According to ML-r2SCAN meta-GGA, the (0 1 0) surface of orthorhombic YIn₂Ga in Cmcm has a surface energy of 0.8 J/m2.

According to ML-r2SCAN meta-GGA, amorphous Ba73La27 oxide (remark: a learned potential made the glass) has a low-frequency dielectric constant of 19.

At the ML-r2SCAN meta-GGA level, non-crystalline (HfO₂)₀.₈₈₉(Y₂O₃)₀.₁₁₁ (remark: a learned potential made the glass) shows a low-frequency dielectric constant of 19.

At the ML-HSE06 hybrid DFT level, monoclinic Cs₄GdBr₇ in C2/m shows a predicted bandgap of 5.1 eV.